| formula | space group | method | result |
|---|---|---|---|
| AgScSe₂ (101̄2) on CuAlS₂ (101), coincidence cell 3 | - | ML-r²SCAN+rVV10 with HSE06 band edges | valence offset (film less substrate) 0.43 eV |
| La3BiO7 | Cmcm | ML-r²SCAN and HSE06 | static dielectric constant 25.5 |
| (132)-oriented CoGe₁₁N₆ surface | #8 | ML-r²SCAN | surface energy 1.05 J/m² |
| Si5SeGe | P4/mmm | ML-r²SCAN | formation energy 0.06 eV per atom |